Estimates, from a fitted model

# ML-estimated Debye temperature θ_D [kelvins]; ML-estimated formation enthalpy [eV/atom]; ML-estimated bulk modulus B [GPa]
Os₂Sb₂Sr, 213 -0.24 80
Na4Pb5O12, 289 -1.27 79
HfInPt₂, 198 -0.92 180
AgBaS, 222 -1.36 48
Tm2In7Co15, 300 -0.14 130
AsTeY, 283 -1.31 73
Si₄V₂Zr, 614 -0.60 160
Ag₄Er₉Se₉, 213 -1.47 71
BiSr, 156 -0.95 33
InSc, 264 -0.54 67
Ba₈Na₆O₁₁, 295 -2.36 59
GeNi₂Zr [Fm-3m, #225], 326 -0.69 160
Bi₂CdSr, 153 -0.56 37
AgP₂Pr [P4/nmm, #129], 325 -0.88 90
S0.2Fe0.8, 314 -0.14 140
Nb0.94Ru1.06, 318 -0.20 240